# Values estimated by a neural network for real and hypothetical materials (not calculations)

monolayer PdS2 on Ta(110)
functional: ML-r²SCAN+rVV10
Wad (unrelaxed): 6.44 J/m²

S impurity in Ta at T = 700 K
functional: ML-DFT-r2SCAN
grain boundary segregation free energy: -2.32 eV

β-Al0.5In0.25Ga1.25O3/β-ScGaO3 on β-Ga2O3(010)
functional: an ML model of a dielectric-dependent hybrid + spin-orbit coupling
remark: this method failed a lab check
VBM of β-Al0.5In0.25Ga1.25O3 relative to β-ScGaO3: 0.00 eV

intermetallic Mn3Rh4Ga (space group I4/mmm)
functional: ML-DFT-r2SCAN
predicted bandgap: 0.00 eV